Rough figures, taken from calculations and perturbed at random.

In the approximate PBE0 description of a nearest-neighbor V_{O}–V_{Hf} pair in HfSiO4 (I4_1/amd) (remark: v_Hf–v_O(-4) may not be converged), the transition level above valence band (-3/-4) is 5.09 eV.
According to approximate HSE, the conduction band offset (Ge less Si) for the Ge/Si(111) interface equals about 0.42 eV.
With the approximate HSE functional, the binding energy (positive if they attract) (Fermi level at mid-gap) for a nearest-neighbor V_{O}–Al_{Sc} pair in C-type Sc2O3 works out to about 0.7 eV.
If you need the migration barrier (along [0 0 1]) for interstitial Zr (Zr_{i}) diffusion in SiO2 (P3_221, α-quartz, q = +2, unpaired electrons: 2), approximate HSE gives 0.21 eV.
If you need the conduction offset (film less substrate) for cubic CsBr(110)/rhombohedral ZnTiO3(10-14), approximate r2SCAN+rVV10 with HSE06 band edges gives 1.6 eV.
Approximate HSE segregation energy (from the interior of Ge) for Sb in place of Ge at the interface of GaAs on Ge(001) (1.55×10¹⁴ per cm²): about -0.1 eV.
This section concerns the Au–vacancy pair moving on the Ti sublattice in Ti (P6_3/mmc, hcp), whose activation energy of diffusion in approximate r²SCAN is 3.01 eV.
